Surrogate-model predictions

Formula & Functional & Remark & Work of separation [J/m²] \\
\hline
C2/m Hf2Te(001) on Fm-3m VN(100) & ML-r2SCAN+rVV10 & - & 1.5 \\
film of WSi₂(101) on Pd₂B(110) & ML-r2SCAN+rVV10 & - & 2.69 \\
film of NbTe₂(20-1) on Mg₂PN₃(100) & ML-r2SCAN+rVV10 & this method failed a lab check: work of separation & 0.52 \\
Bi(0001)/diamond-type C(110) & ML-r2SCAN+rVV10 & this method failed its lab check & 1.95 \\
film of Cu(111) on BaCl₂(001) & ML-r2SCAN+rVV10 & this method failed a lab check: work of separation & 0.54 \\
film of Nb₃Te₄(10-10) on NiSb(10-10) & ML-r2SCAN+rVV10 & - & 0.98 \\
film of GaGeTe(0001) on cubic CdS(111)A & ML-r2SCAN+rVV10 & - & 0.31 \\
film of YSb(100) on LaOS(201) & ML-r2SCAN+rVV10 & this method failed a lab check: work of separation & 1 \\